Surrogate-model predictions for real and hypothetical materials (not simulated directly)

BaUO4 in Pbcm by ML-r²SCAN => C66 35.9 GPa
MgCa3CrO8 in Cm by ML-r²SCAN+U and HSE06 => C66 31.1 GPa